Rough figures, taken from calculations and perturbed at random.

The approximate DFT-r2SCAN data give the (+/0) donor level above the valence band for the complex formed by a Zn substitutional on Ga and a Hf substitutional on Ga in β-Ga2O3 as about -0.12 eV.
The (0/−) acceptor level above the valence band obtained with approximate DFT-r2SCAN for a S substitutional on O in monoclinic HfO2 is about 4.70 eV.
For the complex formed by a Si vacancy defect and a C vacancy defect in 3C-SiC (F-43m), the approximate DFT-r2SCAN (0/−) acceptor level above the valence band is 1.77 eV.
The approximate PBE0 data give the (2+/+) double donor level above the valence band for the complex formed by an Al substitutional on Y and an Al substitutional on Y in cubic Y2O3 (Ia-3) (remark: the host may rearrange around Al_Y–Al_Y(+2)) as about 0.91 eV.
If you need the (+/0) donor level above the valence band for the complex formed by a K interstitial and a C substitutional on Si in α-quartz SiO2, approximate DFT-r2SCAN gives 4.78 eV.
For the (0/−) acceptor level above the valence band for an Y substitutional on Hf in hafnon (HfSiO4), the approximate DFT-HSE06 value is -0.30 eV.
If approximate DFT-r2SCAN is used for Sr on Zr's site next to Ta on Zr's site in monoclinic ZrO2 (P21/c), the resulting (−/2−) double acceptor level above the valence band is 4.24 eV.
If approximate PBE0 is used for the complex formed by a N substitutional on O and a F substitutional on O in InGaZnO4 (P2/m, an ordered alloy) (remark: F_O–N_O(+4) may not be converged), the resulting (4+/3+) transition level above the valence band is 0.37 eV.
The value we adopt for the approximate PBE0 (3+/2+) triple donor level above the valence band of the complex formed by a S substitutional on O and a Ga substitutional on Si in α-quartz SiO2 (remark: Ga_Si–S_O(+3) has rearranged away from the named sites; Ga_Si–S_O(+3) may not be converged) is 1.0 eV.
Estimated (+/0) donor level above the valence band for the complex formed by a Ge vacancy defect and a P substitutional on Ge in α-quartz GeO2 (remark: the host may rearrange around P_Ge–v_Ge(+1); the host may rearrange around P_Ge–v_Ge(0); P_Ge–v_Ge can rearrange into a lower defect) (approximate PBE0): 3.9 eV.
Checked the approximate DFT-HSE06 (−/2−) double acceptor level above the valence band for B on Si's site next to a vacancy of Ge in zinc-blende SiGe (F-43m, an ordered alloy) (remark: B_Si–v_Ge(-1) can rearrange into a lower defect; B_Si–v_Ge(-2) can rearrange into a lower defect) and got about 0.88 eV.
The approximate DFT-HSE06 functional places the (2+/+) double donor level above the valence band for the complex formed by a substitutional P impurity and a substitutional P impurity in Si-I at about 0.28 eV.
Approximate DFT-r2SCAN puts the (+/0) donor level above the valence band for the complex formed by a substitutional Si impurity and a substitutional Mg impurity in C (Fd-3m) at -0.3 eV.
The table lists the approximate DFT-HSE06 (+/0) donor level above the valence band for the complex formed by a N vacancy defect and an Al substitutional on Ga in wurtzite GaN as about 4.0 eV.
Approximate DFT-r2SCAN puts the (+/0) donor level above the valence band for the complex formed by a Hf substitutional on Al and a Ca substitutional on Al in wurtzite AlN at about 0.45 eV.
Applied to As on Si's site next to a vacancy of O in alpha-quartz SiO2 (P3221) (remark: at or just beyond a band edge in HSE06), approximate DFT-HSE06 gives the (−/2−) double acceptor level above the valence band as about 8.33 eV.
